RhBiO₃ (space group R3c, rhombohedral), V_O[0], O-rich
functional: ML-r2SCAN
formation enthalpy: 2.99 eV

SrCa₃Se₄ (space group R3̄m, rhombohedral), V_Sr[0], Sr-rich
functional: ML-r2SCAN+rVV10
formation enthalpy: 7.28 eV